Machine-learning estimates, not calculations

Calculations on Hf-site In neighboring the H interstitial in orthorhombic hafnium oxide (Pca2_1) with ML-predicted HSE06 hybrid DFT yield a pair binding energy (In_Hf^0 + H_i^1+ → (In_Hf–H_i)^1+, > 0 is attractive) of 0.19 eV.

With surrogate HSE06 hybrid DFT, we obtain for the Cu interstitial neighboring the F interstitial in alpha-quartz silica a pair binding energy (neutral defects, > 0 is attractive) of 5.87 eV.

Calculations on Al on Si's site next to Cl on C's site in 4H-SiC (P63mc) with surrogate HSE06 hybrid DFT yield a pair binding energy (Al_Si^1- + Cl_C^1- → (Al_Si–Cl_C)^2-, > 0 is attractive) of 0.58 eV.

With ML-HSE06 hybrid DFT, we obtain for the Co interstitial neighboring the K interstitial in silicon a pair binding energy (Co_i^1+ + K_i^1+ → (Co_i–K_i)^2+, > 0 is attractive) of -0.21 eV.

With surrogate HSE06 hybrid DFT, we obtain for substitutional O neighboring a C interstitial in diamond (carbon) a pair binding energy (O_C^1- + C_i^0 → (O_C–C_i)^1-, > 0 is attractive) of 5.74 eV.

Calculations on O-site C neighboring the Li interstitial in baddeleyite (zirconia) with ML-estimated HSE06 hybrid DFT yield a pair binding energy (EF at midgap, > 0 is attractive) of -0.26 eV.

Calculations on Ga-site Y neighboring a Ga-site vacancy in gallium nitride with ML-predicted HSE06 hybrid DFT yield a pair binding energy (EF at the VBM, > 0 is attractive) of 0.46 eV.

With estimated HSE06 hybrid DFT, we obtain for Sc on In's site next to a vacancy of Ga in InGaZnO4 (P2/m) (an ordered alloy) a pair binding energy (neutral defects, > 0 is attractive) of 0.05 eV.

Calculations on Ga-site Be neighboring Ga-site Re in monoclinic gallium oxide with surrogate HSE06 hybrid DFT yield a pair binding energy (Fermi level at the host's own trapped hole's level, > 0 is attractive) of -0.04 eV.

With estimated HSE06 hybrid DFT, we obtain for Al-site Si neighboring the Cu interstitial in theta-alumina a pair binding energy (Si_Al^1+ + Cu_i^2+ → (Si_Al–Cu_i)^3+, > 0 is attractive) of -0.97 eV.

With ML-estimated HSE06 hybrid DFT, we obtain for Sn-site La neighboring the Na interstitial in rutile tin dioxide (P4_2/mnm) a pair binding energy (La_Sn^1- + Na_i^1+ → (La_Sn–Na_i)^0, > 0 is attractive) of 0.58 eV.

Calculations on Fe on Zr's site next to Ti on Zr's site in HfZrO4 (Pc) (an ordered alloy) with estimated HSE06 hybrid DFT yield a pair binding energy (EF at midgap, > 0 is attractive) of 0.11 eV.

With ML-predicted HSE06 hybrid DFT, we obtain for Si-site C neighboring Si-site Mg in hafnon (hafnium silicate) a pair binding energy (C_Si^1+ + Mg_Si^1+ → (C_Si–Mg_Si)^2+, > 0 is attractive) of 0.9 eV.

With estimated HSE06 hybrid DFT, we obtain for In-site Al neighboring the Li interstitial in bixbyite indium oxide (Ia-3) a pair binding energy (neutral defects, > 0 is attractive) of 0.2 eV.

With surrogate HSE06 hybrid DFT, we obtain for Na on Al's site next to interstitial H in wurtzite AlN (P63mc) a pair binding energy (Na_Al^2- + H_i^1+ → (Na_Al–H_i)^1-, > 0 is attractive) of 2.42 eV.

Calculations on P-site Cl neighboring Ga-site Ti in gallium phosphide with ML-HSE06 hybrid DFT yield a pair binding energy (Cl_P^2+ + Ti_Ga^0 → (Cl_P–Ti_Ga)^2+, > 0 is attractive) of 0.49 eV.

With ML-HSE06 hybrid DFT, we obtain for the Cr interstitial neighboring the Cr interstitial in gallium arsenide a pair binding energy (Cr_i^0 + Cr_i^0 → (Cr_i–Cr_i)^0, > 0 is attractive) of 0.84 eV.

With surrogate HSE06 hybrid DFT, we obtain for Ti on Mg's site next to Ti on Mg's site in MgO (Fm-3m) a pair binding energy (EF at the VBM, > 0 is attractive) of -1.71 eV.

With estimated HSE06 hybrid DFT, we obtain for Ti-site Nb neighboring Ti-site W in anatase titanium dioxide a pair binding energy (neutral defects, > 0 is attractive) of -0.01 eV.

With ML-HSE06 hybrid DFT, we obtain for substitutional Cl neighboring the C interstitial in germanium a pair binding energy (EF at midgap, > 0 is attractive) of 2.42 eV.

Calculations on Al-site Lu neighboring Al-site Sn in aluminum arsenide with surrogate HSE06 hybrid DFT yield a pair binding energy (EF at the VBM, > 0 is attractive) of -0.01 eV.

Calculations on a N-site vacancy neighboring an O-site vacancy in sinoite (disilicon dinitride oxide) with ML-predicted HSE06 hybrid DFT yield a pair binding energy (V_N^1+ + V_O^2+ → (V_N–V_O)^3+, > 0 is attractive) of -0.85 eV.

Calculations on W-site Al neighboring W-site Li in 2H-tungsten disulfide (P6_3/mmc) with surrogate HSE06 hybrid DFT yield a pair binding energy (EF at the VBM, > 0 is attractive) of 0.96 eV.

With ML-HSE06 hybrid DFT, we obtain for N on O's site next to Zr on Ce's site in ceria (CeO2) (Fm-3m) a pair binding energy (neutral defects, > 0 is attractive) of 0.27 eV.